ML-HSE06 hybrid DFT gives a chlorine substitutional on selenium in AgBiSe2 (R-3m) (remark: further charges may be stable) a transition level above valence band (+1/0) of 0.69 eV.

ML-r2SCAN with HSE06 band edges gives a fluorine substitutional on oxygen in Ba3W2O9 (R-3c) (remark: further charges may be stable) a transition level above valence band (+1/0) of 3.86 eV.

ML-r2SCAN with HSE06 band edges gives a native fluorine interstitial in SrSnF6 (R-3) (remark: further charges may be stable) a transition level above valence band (+1/0) of 1.24 eV.

ML-r2SCAN with HSE06 band edges predicts that V on Mg's site in MgTi2O2(PO4)2 (P21/c) (remark: further charges may be stable) has a transition level above valence band (+1/0) of 3.74 eV.

ML-r2SCAN with HSE06 band edges predicts that interstitial H in Ti3GeO8 (C222) (remark: further charges may be stable) has a transition level above valence band (+1/0) of 3.75 eV.

ML-r2SCAN with HSE06 band edges gives a cobalt substitutional on tin in Zn2SnO4 (Imma) (remark: further charges may be stable) a transition level above valence band (+1/0) of 0.66 eV.

ML-HSE06 hybrid DFT predicts that a zirconium vacancy in Sr2ZrO4 (Fddd) (remark: further charges may be stable) has a transition level above valence band (+1/0) of 1.58 eV.

ML-r2SCAN+rVV10 with HSE06 band edges predicts that a chromium substitutional on calcium in CaAl2As2 (P63/mmc) (remark: further charges may be stable) has a transition level above valence band (+1/0) of 0.01 eV.

ML-r2SCAN meta-GGA gives an oxygen substitutional on nitrogen in AlN (P63mc) (remark: further charges may be stable) a transition level above valence band (+1/0) of 5.03 eV.

ML-r2SCAN with HSE06 band edges predicts that a lead vacancy in Ca5Pb2O9 (P321) (remark: further charges may be stable) has a transition level above valence band (+1/0) of 1.39 eV.

ML-HSE06 hybrid DFT gives a lanthanum substitutional on barium in BaMg2As2 (P-3m1) (remark: further charges may be stable) a transition level above valence band (+1/0) of 1.67 eV.

ML-r2SCAN+rVV10 with HSE06 band edges predicts that Mg on Cu's site in Cu7AgGe4Te4S8 (P21/m) (remark: further charges may be stable) has a transition level above valence band (+1/0) of 0.97 eV.